These calculated values have been blurred a little, so none is exact

{"compound": "4H-silicon carbide", "space_group": "No. 186", "system": "complex of antisite Si on the C sublattice and a substitutional Sc impurity at the Si site", "method": "approximate HSE", "binding energy (positive if they attract) (Sc_Si(0) + Si_C(+1) → Sc_Si–Si_C(+1)) [eV]": 1.49}
{"compound": "rhombohedral alumina", "space_group": "No. 167", "system": "interstitial Pd (Pd_i) diffusion, corundum, q = 0", "method": "approximate HSE", "migration barrier (within the (0 0 1) plane) [eV]": 1.82}
{"compound": "monoclinic HfO2", "space_group": "P21/c", "system": "Ti on Hf's site next to interstitial O", "method": "approximate HSE", "binding energy (positive if they attract) (Ti_Hf(0) + O_i(+1) → Ti_Hf–O_i(+1)) [eV]": 0.6}
{"compound": "wurtzite GaN", "space_group": "P63mc", "system": "Fe on Ga's site next to a vacancy of N", "method": "approximate HSE", "binding energy (positive if they attract) (Fermi level at the conduction band's bottom) [eV]": 1.46}
{"compound": "monoclinic HZO", "space_group": "No. 7", "system": "complex of a substitutional Y impurity at the Hf site and a substitutional C impurity at the O site, long-range-ordered alloy", "method": "approximate HSE", "binding energy (positive if they attract) (C_O(+2) + Y_Hf(-1) → C_O–Y_Hf(+1)) [eV]": 0.28}
{"compound": "alpha-quartz silica", "space_group": "No. 154", "system": "complex of a substitutional P impurity at the Si site and a substitutional B impurity at the Si site", "method": "approximate HSE", "binding energy (positive if they attract) (between neutral defects) [eV]": 5.63}
{"compound": "monoclinic ZrO2", "space_group": "P21/c", "system": "Ca on Zr's site next to N on O's site", "method": "approximate HSE", "remark": "the host may rearrange around N_O(+3)", "binding energy (positive if they attract) (Ca_Zr(-2) + N_O(+3) → Ca_Zr–N_O(+1)) [eV]": 1.68}